Estimates, from a fitted model

# ML-estimated coefficient of thermal conductivity [W/(m K)]
LiY0.4Lu0.6F4 | 4.11
Sb2S0.1Se2.9 | 0.83
BaSc2SiS6 | 1.24
Ca3.05Ce0.95Bi3 | 1.22
LiTmO2 [Pnma] | 4.83
BeGeP2 | 56
RbAlS2 | 1.66
Cu2MgS3 | 8.0
Eu0.95B0.05F3 | 2.36
Fe2.529Ca0.281Al0.08O4 | 6.1
Mn0.05Ce0.95Ag2Ge2 | 12.0
Sr2CaSb2 | 1.67
KSbTe2B | 1.04
Rb3VTe3.25S0.75 | 0.58
Ag12Bi4Se13 | 0.236
Rb6PClO5 | 0.73